| Crystal | Symmetry | System | Theory | Remark | Ionization potential [eV] |
|---|---|---|---|---|---|
| Gd2KO6Ru(111) | Cmcm | - | ML-r²SCAN+rVV10 | - | 4.53 |
| CeO4Tc(101) | C2/m | - | ML-r²SCAN | - | 5.08 |
| F2Ra2Se3Sn(011) | Pnma | - | ML-r²SCAN | - | 4.86 |
| As2SnSr(100) | Fdd2 | - | ML-r²SCAN+rVV10 | - | 4.30 |
| As21Cd14P3S8Zn2(10-11) | P312 | - | ML-r²SCAN+rVV10 | - | 5.02 |
| Ge2MgMnO6(010) | P2_1/c | - | ML-r²SCAN | - | 5.47 |
| Be3MgO4(11-23) | P6_3mc | - | ML-r²SCAN | - | 6.08 |
| RbB4CN3 | P63/mmc | (0001) surface | ML-r²SCAN | - | 1.21 |
| beryllium selenide(411) | I432 | - | ML-r²SCAN+rVV10 | - | 6.24 |
| BiCoMnO5(100) | Pbam | - | ML-r²SCAN+U | - | 5.23 |
| AsGePZn(010) | Cc | - | ML-r²SCAN | - | 5.35 |
| GeH2N2(101) | I-42d | - | ML-r²SCAN | - | 5.55 |
| Al7N5O3(102) | Pnma | - | ML-r²SCAN | - | 5.18 |
| beta-BaCu2S2(211) | - | - | ML-r²SCAN | - | 3.50 |
| ErH2(BH4) | P-3 | (0001) surface | ML-r²SCAN | 4f levels left out | 6.37 |
| BaFe2S4(212) | P4/nbm | - | ML-r²SCAN | - | 5.43 |
| MoNi2O5(311) | Ama2 | - | ML-r²SCAN | - | 6.23 |
| ordered Zn0.75Cd0.25Se(210) | Pmn2_1 | - | ML-r²SCAN+rVV10 | - | 5.96 |
| Al2CNOTm(10-10) | P6_3mc | - | ML-r²SCAN | 4f levels left out | 4.08 |
| Mg11Se12Zn(01-13) | P3m1 | - | ML-r²SCAN | - | 6.23 |
| Ca2O5Sc2(001) | Cmce | - | ML-r²SCAN | - | 5.14 |
| N4NiWZr(001) | P-1 | - | ML-r²SCAN | - | 5.72 |
| FeGe3O7(001) | P2_1/m | - | ML-r²SCAN | - | 5.00 |
| Cu2MgSe4Si(103) | I-42m | - | ML-r²SCAN | - | 5.16 |